Estimates, from a fitted model

Columns: ML-estimated bulk modulus [GPa]; ML-estimated highest optical mode frequency [THz]; ML-estimated thermal conductivity λ [W m⁻¹ K⁻¹]; ML-estimated Debye temperature θ_D [K]
Ti3Si0.59Ge0.41C2 (P63/mmc) is 173, 21, 32.2, 741
SrCS3 is 33.3, 35, 1.01, 264
Bi2Mn3 is 39.8, 6.1, 1.95, 166
Sr2Cu2Se2Cl2O is 45.2, 15, 1.02, 222
Bi2C is 40.3, 19, 8.8, 139
Ag2GdK3 is 13.0, 4.5, 16.7, 128
KSr3PrF10 is 66, 12, 1.94, 350
CrCsSe2 is 43.7, 7.7, 1.38, 216